Surrogate-model predictions (not simulated directly).

ML-r²SCAN run on CsZnBe3Br9 (P-6c2), neutral Be vacancy, Be-rich finished: defect formation enthalpy ΔHf = 4.24 eV
ML-r²SCAN run on Cu₆BiO₈Br (Fm3̄m, No. 225), point defect V_{O}×, in the oxygen-rich limit finished: defect formation enthalpy ΔHf = 2.00 eV
ML-r²SCAN run on MnRuCuSb (F-43m), neutral Sb vacancy, Sb-rich finished: defect formation enthalpy ΔHf = 1.21 eV
ML-r²SCAN run on ScCuTeN (R3m, No. 160), point defect V_{Cu}×, in the copper-rich limit finished: defect formation enthalpy ΔHf = 0.24 eV